* RaCaH2BrCl (space group P-1, no. 2): ML-r²SCAN+rVV10 shifted to the HSE06 gap optical anisotropy Δn in the long-wavelength limit 0.0179
* KAgBiCl6 (space group C2, no. 5): ML-r²SCAN+rVV10 shifted to the HSE06 gap optical anisotropy Δn in the long-wavelength limit 0.258